Machine-learning estimates (not simulated directly)

Ca2SrSe3 (P-3m1), Sr monovacancy, in the growth environment that most promotes this defect / ML-r²SCAN+rVV10 with HSE06 band edges (remark: further charges may be stable) / defect formation energy at mid-gap: 0.68 eV
AlScNiS4 (Imma), Te at the S position, in the growth environment that most promotes this defect / ML-r²SCAN with HSE06 band edges (remark: further charges may be stable) / defect formation energy at mid-gap: 0.89 eV
ErNa3Br6 (P2_1/c), Se at the Br position, in the growth environment that most promotes this defect / ML-r²SCAN+rVV10 with HSE06 band edges (remark: further charges may be stable) / defect formation energy at mid-gap: 0.90 eV
SnAgNaTe2 (Pnma), interstitial Li / an ML model of the study of a defect (r²SCAN+rVV10, against HSE06's band edges) (remark: further charges may be stable) / defect formation energy at mid-gap under the most favorable growth conditions: 0.90 eV
WIn6O12 (R-3), Co at the In position, in the growth environment that most promotes this defect / ML-r²SCAN with HSE06 band edges (remark: further charges may be stable) / defect formation energy at mid-gap: 1.02 eV
Al2MgSiN4 (Pc), interstitial H / an ML model of the study of a defect (r²SCAN, against HSE06's band edges) (remark: further charges may be stable) / defect formation energy at mid-gap under the most favorable growth conditions: 2.05 eV
Hf3LaBa2AsO8 (Pmma), interstitial Rh / an ML model of the study of a defect (r²SCAN, against HSE06's band edges) (remark: further charges may be stable) / defect formation energy at mid-gap under the most favorable growth conditions: 4.01 eV
YBO2Se (Cmc21), Tb on Y's site, in the growth that favours it most / ML-r²SCAN with HSE06 band edges (remark: further charges may be stable) / defect formation energy at mid-gap: 0.25 eV